| Compound | Method | Remark | Average coordination number |
|---|---|---|---|
| a-B0.52P0.48 (2.318 g/cm3) | ML-r2SCAN+rVV10 | a learned potential made the glass; the potential biases the coordination | 4.7 |
| a-Ge0.4As0.14Se0.46 | ML-r2SCAN+rVV10 | a learned potential made the glass | 2.9 |
| a-Ge0.09Si0.13As0.3Se0.48 | ML-r2SCAN+rVV10 | a learned potential made the glass | 2.7 |
| Fe0.6Nb0.31B0.09 metallic glass | ML-r2SCAN meta-GGA | a learned potential made the glass | 12.3 |
| Ni0.48Y0.29Al0.16Si0.07 metallic glass | ML-r2SCAN meta-GGA | a learned potential made the glass | 11.5 |
| a-Si–C (7 at.% Si and 93 at.% C, 2.062 g/cm3) | ML-r2SCAN+rVV10 | a learned potential made the glass; the potential biases the coordination | 3.1 |
| Zr0.53Fe0.34Pd0.13 metallic glass | ML-r2SCAN meta-GGA | a learned potential made the glass | 12.3 |
| Fe0.58Ti0.16P0.26 metallic glass | ML-r2SCAN meta-GGA | a learned potential made the glass | 11.9 |
| a-Sn0.06Sb0.67Se0.27 | ML-r2SCAN+rVV10 | a learned potential made the glass | 3.0 |
| Ni0.51Sr0.24P0.25 metallic glass | ML-r2SCAN meta-GGA | a learned potential made the glass | 9.9 |
| a-H-B-N-C (40 at.% B, 7 at.% N and 6 at.% C, balance H, 1.741 g/cm3) | ML-r2SCAN+rVV10 | a learned potential made the glass; the potential biases the coordination | 4.9 |
| a-Sb0.35Se0.57S0.08 | ML-r2SCAN+rVV10 | a learned potential made the glass | 2.5 |
| amorphous Mo35Cu37Al28 | ML-r2SCAN meta-GGA | a learned potential made the glass | 12.4 |
| a-Bi0.09Ge0.48Se0.21S0.22 | ML-r2SCAN+rVV10 | a learned potential made the glass | 3.1 |
| a-Ge0.16Te0.19Se0.65 | ML-r2SCAN+rVV10 | a learned potential made the glass | 2.3 |
| a-Ge0.04Te0.58Se0.38 | ML-r2SCAN+rVV10 | a learned potential made the glass | 2.2 |
| a-Sb0.13Te0.08Se0.79 | ML-r2SCAN+rVV10 | a learned potential made the glass | 2.2 |
| Fe0.56Au0.12Ta0.02P0.3 metallic glass | ML-r2SCAN meta-GGA | a learned potential made the glass | 11.1 |
| a-Ga0.21Te0.58Se0.21 | ML-r2SCAN+rVV10 | a learned potential made the glass | 2.7 |
| a-Fe0.16Si0.68B0.16 | ML-r2SCAN meta-GGA | a learned potential made the glass | 7.8 |
| a-In0.09Ge0.37As0.09Te0.45 | ML-r2SCAN+rVV10 | a learned potential made the glass | 3.1 |
| a-Cr0.39Nb0.28S0.33 | ML-r2SCAN+rVV10 | a learned potential made the glass | 9.8 |
| a-Ge0.52As0.48 | ML-r2SCAN+rVV10 | a learned potential made the glass | 3.6 |
| a-Ta0.24Ge0.38Se0.38 | ML-r2SCAN+rVV10 | a learned potential made the glass | 5.1 |